# Machine-learning estimates for materials that may not exist

We ran ML-r2SCAN with HSE06 band edges on the YIn/AlGaSb2(110) interface (remark: this method failed a lab check) and found that its n-type barrier height is 0.28 eV.